{"formula": "rhombohedral NaHF2(01-12)/cubic TaN(100) interface", "xc": "ML-r2SCAN+rVV10", "remark": "this method failed a lab check", "ideal work of separation [J/m^2]": 0.81}
{"formula": "EuSi2 contact on GaP(100)", "xc": "ML-r2SCAN with HSE06 band edges", "remark": "this method failed a lab check", "Φ_Bn [eV]": 1.09}
{"formula": "PtTe3", "sg": "P-1", "case": "(001)-oriented surface", "xc": "ML-r2SCAN+rVV10", "specific surface energy [J/m^2]": 0.26}
{"formula": "PtSn4 contact on AlN(10-10)", "xc": "ML-r²SCAN", "interfacial energy [J/m^2]": 1.96}
{"formula": "Tl2Si3O7S2", "sg": "P2_1/m", "case": "(113)-oriented surface", "xc": "ML-r²SCAN", "E_vac − E_VBM [eV]": 6.03}
{"formula": "Zr3Ta4Ge6Te2O30", "sg": "P-1", "xc": "ML-r²SCAN", "effective mass of electrons [m₀]": 2.31}
{"formula": "AgAsO3", "sg": "C2/c", "xc": "ML-r2SCAN+rVV10", "shear modulus G [GPa]": 13.7}
{"formula": "layered hexagonal MgMoN2(0001)/tetragonal LaCuOS(001) interface", "xc": "ML-r2SCAN+rVV10", "remark": "this method failed a lab check", "ideal work of separation [J/m^2]": 2.30}
{"formula": "junction between ZnS0.375Se0.3125Te0.3125 and In0.3125Al0.125Ga0.5625As0.25Sb0.75 on a (001) GaAs substrate", "xc": "ML-HSE06 + SOC", "remark": "this method failed a lab check", "barrier height for holes going from the first layer to the second layer [eV]": -1.45}
{"formula": "Th3CoPt2", "sg": "P2_1/m", "xc": "ML-r²SCAN", "E_f [eV/atom]": -0.86}
{"formula": "interface between Zr3Y and a-Al2O3", "xc": "ML-r²SCAN", "remark": "a learned potential made the glass", "work of adhesion W_ad for rigid separation [J/m^2]": 3.60}
{"formula": "GaAsSbSe glass (atomic ratio Ga:As:Sb:Se = 10:6:13:71)", "xc": "ML-HSE06", "remark": "a learned potential made the glass", "estimated E_g excluding tail states [eV]": 1.70}
{"formula": "amorphous Sn44Sb26W25Al5 oxide", "xc": "ML-r2SCAN+rVV10", "remark": "a learned potential made the glass", "formation energy per atom [eV/atom]": -1.85}
{"formula": "ordered Hg0.25Cd0.75Te", "sg": "P-43m", "case": "Hg-site Gd (Gd_Hg), in the growth regime where the defect forms most readily", "xc": "ML-r2SCAN+rVV10 with HSE06 band edges", "remark": "further charges may be stable", "formation energy with the Fermi level at midgap [eV]": 1.01}
{"formula": "junction between SiGe (Ge fraction 0.15625) and SiGe (Ge fraction 0.96875) on a (110) ZnSe0.9375Te0.0625 substrate", "xc": "ML-HSE06 + SOC", "remark": "this method failed a lab check", "barrier height for holes going from the first layer to the second layer [eV]": -0.49}
{"formula": "junction between NaTa0.25Nb0.75O3 and LaAl0.5Sc0.5O3 on a (001) AgTaO3 substrate", "xc": "an ML model of a dielectric-dependent hybrid + SOC", "remark": "this method failed a lab check", "barrier height for electrons going from the first layer to the second layer [eV]": 2.89}
{"formula": "V3Ge contact on AlN(0001)", "xc": "ML-r²SCAN", "interfacial energy [J/m^2]": 2.39}
{"formula": "CdLaBi2", "sg": "I-42d", "case": "(110) surface", "xc": "ML-r2SCAN+rVV10", "WF [eV]": 4.00}
{"formula": "NiAl(110) on TiO2(001) (brookite structure)", "xc": "ML-r2SCAN+rVV10 with HSE06 band edges", "Φ_Bn [eV]": 0.42}
{"formula": "Cs3InSb2", "sg": "C2/m", "case": "Sb vacancy (V_Sb)", "xc": "ML-r2SCAN with HSE06 band edges", "remark": "further charges may be stable", "donor level (+1/0) above E_v [eV]": 0.87}
{"formula": "MnSn2NbO8", "sg": "Cmmm", "xc": "ML-HSE06", "high-frequency relative permittivity": 4.68}
{"formula": "ScAlSiO5", "sg": "Pnma", "xc": "ML-HSE06+D3", "high-frequency relative permittivity": 3.04}
{"formula": "interface between Cd(0001) and polar orthorhombic hafnia-structured HfO2(110)", "xc": "ML-r2SCAN+rVV10 with HSE06 band edges", "Φ_Bn [eV]": 2.49}
{"formula": "Ta16B15", "sg": "Cmcm", "xc": "ML-r²SCAN", "estimated energy gap [eV]": 0.00}
{"formula": "Cd2SiAg2Se3S2", "sg": "Cmmm", "case": "S vacancy", "xc": "ML-r2SCAN+rVV10 with HSE06 band edges", "remark": "further charges may be stable", "acceptor ionization energy (0/−1) [eV]": 1.31}
{"formula": "Fm-3m Pt(111) on P4/nmm Bi2OS2(001)", "xc": "ML-r2SCAN+rVV10", "remark": "this method failed a lab check", "ideal work of separation [J/m^2]": 1.75}
{"formula": "Zr24.5Y7.3Hf2.8O65.5 glass", "xc": "ML-r2SCAN with HSE06's shift", "remark": "a learned potential made the glass; this method failed a lab check", "estimated Tauc band gap [eV]": 5.16}
{"formula": "amorphous Ga12Ge24S55Se9", "xc": "ML-r2SCAN+rVV10", "remark": "a learned potential made the glass", "density [g/cm³]": 3.22}
{"formula": "Rb2PaWO6", "sg": "Fm-3m", "xc": "ML-r²SCAN", "direction-averaged coefficient of linear thermal expansion (CLTE) at room temperature [×10⁻⁶ K⁻¹]": 6.7}
{"formula": "ScAs contact on InAs(110)", "xc": "ML-r²SCAN", "interfacial energy [J/m^2]": 0.73}
{"formula": "ThPd3", "sg": "I4/mmm", "case": "(112)-oriented surface", "xc": "ML-LDA", "WF [eV]": 4.09}
{"formula": "LiAsWO6", "sg": "P321", "xc": "ML-r2SCAN+rVV10", "shear modulus G [GPa]": 73}